Machine-learning estimates, not calculations

1. Pnma Ca2Sn(100) on Fm-3m PbSe(100): ML-r2SCAN+rVV10 work per unit area to separate the interface into two free surfaces 1.02 J/m²
2. P-3m1 PtSe<sub>2</sub>(0001)/Fm-3m HfC(100): ML-r2SCAN+rVV10 work per unit area to separate the interface into two free surfaces 0.88 J/m²
3. P6<sub>3</sub>/mmc Tb(0001)/Fm-3m Na<sub>2</sub>S(110): ML-r2SCAN+rVV10 (remark: this method failed a lab check: work of separation) work per unit area to separate the interface into two free surfaces 0.98 J/m²
4. R-3c GaF<sub>3</sub>(10-14)/Immm Na<sub>2</sub>PtO<sub>2</sub>(001): ML-r2SCAN+rVV10 work per unit area to separate the interface into two free surfaces 0.96 J/m²
5. Im-3m Ta(110)/P4/mbm V<sub>3</sub>B<sub>2</sub>(100): ML-r2SCAN+rVV10 work per unit area to separate the interface into two free surfaces 5.69 J/m²
6. Co(0001) coating on TaB(111): ML-r2SCAN+rVV10 (remark: this method has passed no lab check, and failed one on pairs that react) reversible work per unit area to separate the interface into two free surfaces 4.55 J/m²
7. Rh(111) on Zr-ended SrZrO3(101) (orthorhombic perovskite structure): ML-r2SCAN+rVV10 (remark: this method failed a lab check: a work of adhesion's change between two substrates) reversible work per unit area to separate the interface into two free surfaces 1.61 J/m²
8. Pt(111) coating on SrVO<sub>3</sub>(110): ML-r2SCAN+rVV10 (remark: this method has passed no lab check, and failed one on pairs that react) reversible work per unit area to separate the interface into two free surfaces 1.3 J/m²
9. Pm-3n Nb3Sn(111) on Fddd TiSi2(010): ML-r2SCAN+rVV10 work per unit area to separate the interface into two free surfaces 3.68 J/m²
10. F-43m GaAs(110)/Pm-3m CsPbBr<sub>3</sub>(100): ML-r2SCAN+rVV10 work per unit area to separate the interface into two free surfaces 0.51 J/m²
11. Ccce AuSn4(110) on I41/amd Mo2N(001): ML-r2SCAN+rVV10 work per unit area to separate the interface into two free surfaces 2.14 J/m²
12. R-3m Sb(01-15)/P-3m1 PtSe<sub>2</sub>(0001): ML-r2SCAN+rVV10 work per unit area to separate the interface into two free surfaces 0.27 J/m²
13. CoAl(110) on MoN(10−10) (δ-MoN structure): ML-r2SCAN+rVV10 (remark: this method has passed no lab check, and failed one on pairs that react) reversible work per unit area to separate the interface into two free surfaces 3.01 J/m²
14. P-3m1 BaMg<sub>2</sub>Bi<sub>2</sub>(0001)/R-3 ZnPtF<sub>6</sub>(12-32): ML-r2SCAN+rVV10 work per unit area to separate the interface into two free surfaces 2.57 J/m²
15. P6/mmm LaCu<sub>2</sub>(0001)/P6/mmm HfB<sub>2</sub>(10-11): ML-r2SCAN+rVV10 work per unit area to separate the interface into two free surfaces 3.23 J/m²
16. P6<sub>3</sub>/mmc WSe<sub>2</sub>(0001)/P-3m1 TiS<sub>2</sub>(0001): ML-r2SCAN+rVV10 work per unit area to separate the interface into two free surfaces 0.39 J/m²